Within ML-r2SCAN, Ni4BaAs2 (Cmmm) is found to have an ωp of 3.64 eV. ordered Mg0.75Zn0.25Au (P4/mmm) was studied in ML-r2SCAN, where its ωp equals 8.25 eV. Be6Ni2Si (I41/amd) was studied in ML-r2SCAN, where its ωp equals 4.13 eV. Within ML-r2SCAN, Ca2Zn4CoPt (Cmcm) is found to have an ωp of 2.98 eV.